Learned estimates of DFT results for materials that may not exist.

MnSi2O6 (P-1, #2) by ML-r²SCAN+U+rVV10 -> predicted band gap 2.33 eV
Ag16UPu4Y7O42 (C2, #5) by ML-r²SCAN+U -> predicted band gap 0.38 eV
Cu3Sr2As4 (P-4m2, #115), (1 1 3)-oriented surface by ML-r2SCAN -> specific surface energy 0.68 J/m^2
a-Ga45Ge22Te33 (at.%) by ML-r²SCAN+rVV10 (remark: a learned potential made the glass) -> per-atom formation energy -0.12 eV/atom
Ti3Mn/Al2O3 gate stack by ML-r2SCAN (remark: a learned potential made the glass) -> unrelaxed work of separation 3.69 J/m^2
amorphous Hf43La34Al23 oxide by ML-r2SCAN (remark: a learned potential made the glass) -> static relative permittivity ε_r 19.0
TlF (Fm-3m) by ML-r2SCAN -> electronic contribution to the dielectric constant 4.08
PtZn contact on GaAs(110) by ML-r2SCAN -> interface energy E_int 0.89 J/m^2
Hf5Si3 contact on Si(111), with N segregated at the interface by ML-r2SCAN -> interface energy E_int 0.32 J/m^2
PdNiLa2C (P4/mmm, #123) by ML-r2SCAN -> B_0 98 GPa
LaBi2O4Br (P21/c), Bi migration by the vacancy mechanism, charge: 3, path: the easiest by ML-HSE06 on a learned potential's paths -> migration barrier E_m 1.91 eV
AgUO11N3 (R-3c, #167), one silver and one uranium atom with their lattice sites swapped, charge: 0 by ML-r2SCAN -> total energy change on exchanging the positions of two nearby atoms 5.10 eV